Rough figures, taken from calculations and perturbed at random

| crystal | system | method | -2/-3 charge-state transition energy above the VBM [eV] |
|---|---|---|---|
| monoclinic HfO2 | single Nb atom replacing Hf in the first coordination shell of substitutional C on the O site | approximate HSE06 | 5.5 |